Surrogate-model predictions

At the surrogate r2SCAN+rVV10 level, rhombohedral lanthanum aluminate (01-12)/tetragonal strontium orthotitanate (001) shows a W_sep of 1.1 J/m2.
According to surrogate r2SCAN+rVV10, cubic TiRu(110)/cubic Laves phase MgCu2(111) has a W_sep of 3.7 J/m2.
At the surrogate r2SCAN+rVV10 level, hexagonal ruthenium(10-11)/zircon gadolinium vanadate (110) (remark: this method failed a lab check: work of separation) shows a W_sep of 1.5 J/m2.
At the surrogate r2SCAN+rVV10 level, face-centered cubic aluminum(111)/tantalum nitride (10-10) [P-6m2] shows a W_sep of 1.9 J/m2.